Estimates, from a fitted model

Columns: ML-estimated band gap [eV]; ML-estimated highest optical phonon frequency [cm^-1]
B4S7Zn is 3.59 761
AlBa2Te5Y is 1.46 314
Y1.49Mg0.51O3 is 5.92 651
Pd0.6Se3Cl0.4 is 1.38 321
InAs0.61Sb0.39 is 0.13 216
PRhSb is 0.84 403
CsPbI2.01Br0.99 is 1.98 125
GaSb0.89As0.11 is 0.64 243
BaIn2ZnO5 is 2.92 674
FeI3K is 2.49 208
Ba3P4Se16Sm2 is 2.19 437
Hf0.96Zr0.04Se2 is 1.18 233
BiO3Rb is 2.26 600
AlIn10Ag3Se18 is 1.37 334
Ag2CdS4Sn (space group I222, orthorhombic) is 1.88 352
Na5InTe3.2S0.8 is 2.17 272
La2P4S13 is 3.32 593
Sr0.8Sn0.2S (space group Fm-3m) is 2.51 226
AlAs0.7Sb0.3 is 1.75 372
Sc3P9WO29 is 2.73 1283
Ge2MnS6Sr is 2.57 446
Rb0.97TeW0.03S is 1.76 352
IrK2O6W is 0.94 863
Cd4Gd3K3Se13Y2 is 2.36 223
Hf0.08Cr1.92TeO6 is 2.63 803
CdGaLiO3 is 3.71 672
GeIn2Na2Te6 (space group Cc, monoclinic) is 1.45 250
Rb2SnI4.72Cl1.28 is 1.59 220
Sn0.7Ta0.3N2 is 1.99 946
Mo3O12Sc2 is 3.94 988
Cs2LiLaCl6 is 7.42 269
Cs3O4P is 5.66 1006